The room-temperature ML-estimated highest optical mode frequency of Zn(HSe)2 is 2184 cm⁻¹.